Rb2CuLiF6 (I4/mmm) by ML-r²SCAN+rVV10 => phonon free energy F_ph(1000 K) -317 meV atom⁻¹
La2Pt2BiAs (P-6m2) by ML-r²SCAN+rVV10 => density of states at the Fermi level 0.199 per eV per atom
CsTlCdSe2 (C2/m), at 300 K by ML-r2SCAN meta-GGA => upper cut-off frequency enclosing 90% of the integrated spectral thermal conductivity κ(ω) 79 cm-1
SrNi4SnAs2 (P4/mmm) by ML-r2SCAN meta-GGA => maximum plasma frequency 4.85 eV
Pr2Pt17 (R-3m) by ML-r2SCAN meta-GGA => stiffness matrix element C44 57.6 GPa
Cu2NiMoO6 (P21/c) by ML-r2SCAN meta-GGA => magnetic energy difference ΔE = E_other − E_FM (lowest-energy other order) -24 meV per magnetic atom
FrTi2Cl7 (P21/m) by ML-r²SCAN+U+rVV10 shifted to the HSE06 gap => theoretical maximum power conversion efficiency of a 0.5 μm thick solar cell from direct absorption 3.0 %
ZrO (zirconium(II) oxide) (P63/m) by ML-r2SCAN meta-GGA => interband imaginary permittivity ε″ at 5 eV 4.21